In place of calculations or measurements, all entries below give a machine-learned model's estimate of what the named method would yield. Some random noise has been added.

The table lists the surrogate HSE pair binding energy for neutral defects (> 0 is attractive) for a defect pair of an interstitial Ag atom and an interstitial Cr atom in zinc-blende SiGe (atomically ordered alloy) as 0.5 eV.
For the association energy (energy cost of separating the pair) for neutral pair from neutral constituents for strontium replacing silicon adjacent to palladium replacing silicon in zinc-blende SiGe (chemically ordered alloy), the surrogate HSE value is 1.3 eV.
Within the surrogate HSE approximation, the binding energy (neutral pair from neutral constituents, positive if bound) for the Ta-Pt pair (Ta(i)–Pt(Si)) in zinc-blende Si0.5Ge0.5 (ordered alloy phase) takes the value 2.0 eV.
We report the surrogate HSE binding energy Eb (neutral defects, positive if bound) for Mn on Ge's site next to Pt on Ge's site in zinc-blende SiGe (F-43m, an ordered alloy) as 0.7 eV.
Density functional theory with surrogate HSE puts the pair binding energy (neutral pair from neutral constituents, positive = bound) for a substitutional C impurity next to a Ru interstitial in α-germanium at about 0.9 eV.
For the pair binding energy (neutral defects, isolated defects minus complex) for Ca on Si's site next to interstitial C in diamond cubic Si (Fd-3m), the surrogate HSE value is about 2.3 eV.
Surrogate HSE pairing energy for neutral pair from neutral constituents (positive if bound) for a pair made of a Ca substitutional and a Mn substitutional in α-Ge: about 1.6 eV.
System: a complex of zirconium substituting for germanium and yttrium substituting for silicon in zinc blende SiGe (compositionally ordered alloy); functional: surrogate HSE; E_b (positive if bound) for neutral pair from neutral constituents: 2.58 eV.
For a vacancy whose nearest neighbours include one In and three As in diamond cubic Si (Fd-3m), the surrogate HSE vacancy-dopant cluster binding energy (amount by which the neutral cluster lies below all its isolated neutral parts) is 6.86 eV.
Going by surrogate HSE, the binding energy (positive if they attract) (between neutral defects) for substitutional zirconium next to substitutional tellurium in Ge (germanium) should be 1.7 eV.
This section concerns Bi on a lattice site next to interstitial Mo in α-Ge, whose binding energy (isolated defects minus complex) for neutral defects in surrogate HSE is 0.0 eV.
Applied to Au on Ge's site next to interstitial Mn in diamond-cubic Ge (Fd-3m), surrogate HSE gives the E_bind (> 0 is attractive) for neutral defects as 1.5 eV.
Evaluating the binding energy of the complex (neutral pair from neutral constituents, positive = bound) for Cd on Si's site next to Ta on Si's site in zinc-blende SiGe (F-43m, an ordered alloy) with surrogate HSE gives about 1.07 eV.
With surrogate HSE, the binding energy (positive if they attract) (between neutral defects) for the (H_Ge–Mg_Ge) defect complex in zinc-blende SiGe (chemically ordered alloy) is about 1.9 eV.
Note on the vacancy-centred Be2GaV cluster in α-Ge: total neutral-cluster binding energy with surrogate HSE is about 1.7 eV.
In this work, the incremental binding energy (separate cluster and interstitial minus the combined complex, all neutral) for diamond-cubic germanium containing the Pt interstitial attached to a vacancy whose nearest neighbours include three In at the surrogate HSE level is 2.3 eV.
The value we adopt for the surrogate HSE total cluster binding energy of the dopant-decorated vacancy BiIn3V in silicon-I (remark: all defects neutral) is about 6.48 eV.
For the binding energy of the complex (positive means attraction) for neutral defects for the complex formed by a substitutional Mo dopant and a substitutional C dopant in diamond cubic Si (Fd-3m), the surrogate HSE value is 0.9 eV.
